Machine-learning estimates, not calculations

Q: What does estimated r²SCAN+rVV10 give for the AuSn4(001)/CoPt(001) interface?
A: The ideal work of separation is 3 J/m2.